Machine-learning estimates, not calculations

Formula & Theory & Remark & Result \\
\hline
cubic ScPd$_{3}$(110)/tetragonal CaO$_{2}$(001) junction & surrogate r2SCAN+rVV10 & this method failed a lab check: work of separation & interface separation energy 4.17 J/m^2 \\
C15 YPt$_{2}$(100)/fcc Pb(100) junction & surrogate r2SCAN+rVV10 & - & interface separation energy 1.86 J/m^2 \\
R-3m BaSiF6(10-10) on P42/mmc PtS(001) & surrogate r2SCAN+rVV10 & - & interface separation energy 0.37 J/m^2 \\
P63/mcm Hf5Ge3(10-10) on F-43m AlP(100) & surrogate r2SCAN+rVV10 & this method failed a lab check: work of separation & interface separation energy 2.96 J/m^2 \\
L12 VIr$_{3}$(111)/monoclinic ZnSiO$_{3}$(100) junction & surrogate r2SCAN+rVV10 & this method failed a lab check: work of separation & interface separation energy 1.75 J/m^2 \\
ε-GaSe(0001)/orthorhombic Ag$_{3}$AsS$_{4}$(010) junction & surrogate r2SCAN+rVV10 & - & interface separation energy 0.27 J/m^2 \\
I4/mmm K2HgO2(001) on Fddd Sc2S3(001) & surrogate r2SCAN+rVV10 & - & interface separation energy 0.52 J/m^2 \\
orthorhombic PtSi(100)/monoclinic Ni$_{5}$Ge$_{3}$(100) junction & surrogate r2SCAN+rVV10 & - & interface separation energy 3.69 J/m^2 \\
β-Ta$_{2}$N(11$\bar{2}$$\bar{1}$)/CsCl-type PrCd(111) junction & surrogate r2SCAN+rVV10 & - & interface separation energy 2.71 J/m^2 \\
La(001)/LaGaO$_{3}$(120) (orthorhombic perovskite structure) & surrogate r2SCAN+rVV10 & this method failed a lab check: a work of adhesion's change between two substrates & work of interfacial separation per unit area 2.25 J/m^2 \\
fcc Rh(100)/rhombohedral RbNdS$_{2}$(10$\bar{1}$1) junction & surrogate r2SCAN+rVV10 & this method failed a lab check: work of separation & interface separation energy 1.34 J/m^2 \\
β′-TaRu(101)/hexagonal MoC(11$\bar{2}$0) junction & surrogate r2SCAN+rVV10 & - & interface separation energy 4.65 J/m^2 \\